Estimates for ideal, clean interfaces

{"formula": "η′-Cu6Sn5(100)/γ-Sr2GeSe4(010)", "xc": "ML-estimated r²SCAN+rVV10", "remark": "this method failed a lab check: work of separation", "work per unit area to separate the interface into two free surfaces [J m⁻²]": 0.82}
{"formula": "orthorhombic ditungsten carbide (101)/trigonal Hf2N2S(0001)", "xc": "ML-estimated r²SCAN+rVV10", "remark": "this method failed a lab check: work of separation", "work per unit area to separate the interface into two free surfaces [J m⁻²]": 3.12}
{"formula": "Pm-3m Sc3InN(100) on P4/nmm BiOI(001)", "xc": "ML-estimated r²SCAN+rVV10", "remark": "this method failed a lab check: work of separation", "work per unit area to separate the interface into two free surfaces [J m⁻²]": 0.73}
{"formula": "C15 LuIr2(110)/monoclinic Lu2WO6(001)", "xc": "ML-estimated r²SCAN+rVV10", "remark": "this method failed a lab check: work of separation", "work per unit area to separate the interface into two free surfaces [J m⁻²]": 2.68}
{"formula": "P6/mmm SrAg5(0001) on P-62m Pd2Si(11-21)", "xc": "ML-estimated r²SCAN+rVV10", "work per unit area to separate the interface into two free surfaces [J m⁻²]": 2.37}
{"formula": "tetragonal molybdenum disilicide (101)/bcc lithium(111)", "xc": "ML-estimated r²SCAN+rVV10", "work per unit area to separate the interface into two free surfaces [J m⁻²]": 2.51}
{"formula": "Cmcm ScSi(111) on Ibam Ti6Ge5(010)", "xc": "ML-estimated r²SCAN+rVV10", "work per unit area to separate the interface into two free surfaces [J m⁻²]": 2.4}
{"formula": "perovskite yttrium chromite (100)/pyrochlore calcium pyroniobate (110)", "xc": "ML-estimated r²SCAN+rVV10", "work per unit area to separate the interface into two free surfaces [J m⁻²]": 1.2}